Machine-learning estimates, not calculations

Calculations on cubic MgPd (111) on hexagonal V₂GaC (0001) with ML-estimated r²SCAN+rVV10 yield a work of separation of 3.6 J/m².

With ML-estimated r²SCAN+rVV10, we obtain for monoclinic TaTe₂ (20-1) on tetragonal NbGa₃ (001) a work of separation of 1 J/m².

Calculations on Pnma NiSi(001) on I4/mmm SrO2(001) with ML-estimated r²SCAN+rVV10 (remark: this method failed a lab check: work of separation) yield a work of separation of 2.5 J/m².

With ML-estimated r²SCAN+rVV10, we obtain for tetragonal NbGa₃ (001) on monoclinic Ta₂O₅ (110) (remark: this method failed a lab check: work of separation) a work of separation of 1.2 J/m².

Calculations on cubic LaTe (100) on cubic RuSi (110) with ML-estimated r²SCAN+rVV10 (remark: this method failed a lab check: work of separation) yield a work of separation of 2.1 J/m².

With ML-estimated r²SCAN+rVV10, we obtain for I4/mcm Pt3Ge(101) on P63/mmc Sr(0001) a work of separation of 2.8 J/m².

Calculations on Cmcm Hf3AlN(001) on R-3c Ni3C(01-12) with ML-estimated r²SCAN+rVV10 yield a work of separation of 4.4 J/m².

With ML-estimated r²SCAN+rVV10, we obtain for cubic RuAl (110) on tetragonal MoO₂ (001) a work of separation of 2.4 J/m².